Within ML-r²SCAN shifted to the HSE06 gap, Li₅AsO₅ (C2/m, no. 12) is found to have a theoretical maximum power conversion efficiency of a 0.5 μm thick solar cell from direct absorption of 0 %.
Sc4GaO (Cmcm) was studied in ML-r2SCAN, where its ρ0λ along the best axis equals 17 ×10⁻¹⁶ Ω m².
the V-Nb compound V₂Nb₃ (P1̄, no. 2) was studied in ML-r2SCAN, where its negative of the ratio of the real to the imaginary part of the permittivity at 633 nm equals 0.2.
Rh₃MgCuAu₂In₂ (Amm2, no. 38) was studied in ML-r2SCAN, where its interband imaginary permittivity ε″ at 1.5 eV equals 21.